According to ML-r2SCAN+rVV10, amorphous Ge22In9Se69 (remark: a learned potential made the glass) has a density of 4.4 g/cc.

According to ML-r2SCAN, Co3V on top of amorphous Al2O3, with 4.5 interfacial O atoms per nm² (remark: a learned potential made the glass; this method failed a lab check) has an eWF of 4.9 eV.